Estimates for ideal, clean interfaces

| formula | functional | remark | separation work [J/m2] |
|---|---|---|---|
| film of Pm-3m YB6(110) on Fm-3m CsH(100) | surrogate r2SCAN+rVV10 | this method failed a lab check: work of separation | 1.09 |
| P-6m2 InSe(0001) on I41/amd YVO4(100) | surrogate r2SCAN+rVV10 | - | 0.28 |
| film of Fm-3m Ac(110) on Pm-3m ScAl3(100) | surrogate r2SCAN+rVV10 | - | 1.86 |
| R-3m YOF(0001) on Pc Ag2ZnSiS4(010) | surrogate r2SCAN+rVV10 | - | 0.49 |
| film of Fddd TiGe2(001) on P6_3mc CdSe(0001)B | surrogate r2SCAN+rVV10 | this method failed a lab check: work of separation | 0.92 |
| film of Pm-3m AuZn(100) on Cmcm CaAg(001) | surrogate r2SCAN+rVV10 | - | 2.31 |
| film of F-43m YPtSb(100) on Fm-3m CaTe(100) | surrogate r2SCAN+rVV10 | - | 1.39 |
| film of Fm-3m Ag(100) on P6/mmm NbB2(11-20) | surrogate r2SCAN+rVV10 | - | 2.44 |
| film of P6/mmm ScB2(11-20) on P6_3/mmc Cd(10-10) | surrogate r2SCAN+rVV10 | - | 2.15 |
| film of Pm-3m SrTl(110) on P6_3/mcm Zr5Si3(10-10) | surrogate r2SCAN+rVV10 | - | 2.2 |
| film of P6_422 TaSi2(10-10) on Fm-3m Rb2O(110) | surrogate r2SCAN+rVV10 | this method failed a lab check: work of separation | 2.54 |
| film of I4/mmm In(101) on P6_3/mmc NiAs(10-10) | surrogate r2SCAN+rVV10 | - | 1.43 |